Estimates, from a fitted model

Columns: ML-estimated θ_D [K]; ML-estimated thermal conductivity k [W/(m K)]; ML-estimated shear modulus [GPa]
Co2 Sr1: 237 13.2 25.3
BaCo2Sb2 (I4/mmm): 246 10.7 32.9
La7 Os3 (#186): 158 0.93 18.4
Co2 Ge1 Nb1: 354 15.8 74
Ir0.58Rh0.288Pd0.072Se2: 226 2.95 40.1
In12 Mg4 Pr1: 202 22.5 21.5
TiNi5: 445 25.4 86
Ta0.97Zr0.03: 258 43.5 68
Ti1 V2: 293 16.1 31.7
La3Ga4Pt3: 204 8.6 27.4
Ca3 Ni1 O6 Rh1: 423 2.77 54
Rh15 Se15 Sr2: 276 2.97 45.4
Ba1 Mg1 O2: 390 2.77 45.8
Cd4 Pd1 (#68): 203 40.4 26.3
Nb3VO6: 523 4.40 85
ZrSb2Pd5: 206 9.6 32.6
Pt4 Sc3 Sn13 (#223): 238 14.7 40.5
HfPd2P2: 268 13.6 50.1
Co1 Dy1 Fe2 (#194): 302 12.4 48.5
Mo3 Ru5: 430 29.8 120
CeCdPb: 184 1.49 28.5
Gd1 Rh1 Si2 Sn4: 256 10.9 39.6
ZrCRh (F-43m): 377 12.9 87
Rh0.5Pt0.5Te2: 206 17.0 30.6
GdCu1.59Ga10.41: 296 25.0 40.0
Cu4 Zn3: 327 126 41.9
In2 P3 Se4 Sm3: 239 1.38 28.1
Bi1 Li1 O6 Zr2: 425 1.82 61
Rh1 Sb1 Ta1: 237 5.00 52
Ca1 Co1 O1 P1: 452 10.9 57
C8H20Br2MnO6: 288 2.00 7.9
Bi6 Ca3 Mn1 O18 Sr4: 286 1.20 34.1